Neural-network predictions for materials that may not exist

Calculations on SiO2/HfO2 (amorphous, oxide dipole layer with Ho/W = 50/50) with ML-DFT (r2SCAN) (remark: a learned potential made the glass; this method failed a lab check; the HfO2 is largely crystalline) yield a Vth shift of -0.19 V.

Calculations on SiO2/HfO2 (amorphous, oxide dipole layer with Ga/Ba = 75/25) with ML-DFT (r2SCAN) (remark: a learned potential made the glass; this method failed a lab check; the HfO2 is largely crystalline) yield a Vth shift of -0.41 V.

Calculations on amorphous SiO2/HfO2 with an oxide layer of 75% Gd and 25% Ac with ML-DFT (r2SCAN) (remark: a learned potential made the glass; this method failed a lab check; the HfO2 is largely crystalline) yield a Vth shift of -0.50 V.

With ML-DFT (r2SCAN), we obtain for amorphous SiO2/HfO2 with an oxide layer of 50% In and 50% U (remark: a learned potential made the glass; this method failed a lab check; the HfO2 is largely crystalline) a Vth shift of -0.13 V.

Calculations on SiO2/HfO2 (amorphous, oxide dipole layer with Dy/Ti = 75/25) with ML-DFT (r2SCAN) (remark: a learned potential made the glass; this method failed a lab check; the HfO2 is largely crystalline) yield a Vth shift of -0.28 V.

Calculations on SiO2/HfO2 (amorphous, oxide dipole layer with Ca/C = 75/25) with ML-DFT (r2SCAN) (remark: a learned potential made the glass; this method failed a lab check; the HfO2 is largely crystalline) yield a Vth shift of -0.81 V.

Calculations on amorphous SiO2/HfO2 with an oxide layer of 50% C and 50% Ca with ML-DFT (r2SCAN) (remark: a learned potential made the glass; this method failed a lab check; the HfO2 is largely crystalline) yield a Vth shift of -0.77 V.

With ML-DFT (r2SCAN), we obtain for SiO2/HfO2 (amorphous, oxide dipole layer with Li/Ba = 75/25) (remark: a learned potential made the glass; this method failed a lab check; the HfO2 is largely crystalline) a Vth shift of -1.07 V.

Calculations on a stack with a mixed oxide of molybdenum (50%) and indium (50%) between amorphous SiO2 and amorphous HfO2 at a coverage of 3.6×10¹⁴ cations/cm² with ML-DFT (r2SCAN) (remark: a learned potential made the glass; this method failed a lab check; the HfO2 is largely crystalline) yield a Vth shift of -0.19 V.

With ML-DFT (r2SCAN), we obtain for SiO2/HfO2 (amorphous, oxide dipole layer with Ta/La = 75/25) (remark: a learned potential made the glass; this method failed a lab check; the HfO2 is largely crystalline) a Vth shift of -0.26 V.

With ML-DFT (r2SCAN), we obtain for SiO2/HfO2 (amorphous, oxide dipole layer with Ce/Th = 50/50) (remark: a learned potential made the glass; this method failed a lab check; the HfO2 is largely crystalline) a Vth shift of -0.46 V.

Calculations on amorphous SiO2/HfO2 with an oxide layer of 50% La and 50% Sn, at 3.6×10¹⁴ cations/cm² with ML-DFT (r2SCAN) (remark: a learned potential made the glass; this method failed a lab check; the HfO2 is largely crystalline) yield a Vth shift of -0.37 V.